Surrogate-model predictions

Within ML-estimated r²SCAN+rVV10, an orthorhombic SrCO3(001)/TiO2(101) [I4_1/amd] junction is found to have a W_sep of 0.76 J/m². Cmcm ZrSi2(010) on F-43m VFeSb(100) was studied in ML-estimated r²SCAN+rVV10 (remark: this method failed a lab check: work of separation), where its W_sep equals 3.48 J/m². a hexagonal Ru(10-10)/hexagonal Co(0001) junction was studied in ML-estimated r²SCAN+rVV10, where its W_sep equals 4.85 J/m². Within ML-estimated r²SCAN+rVV10, a cubic Pd3Sn(111)/cubic PdGa(110) junction is found to have a W_sep of 2.53 J/m².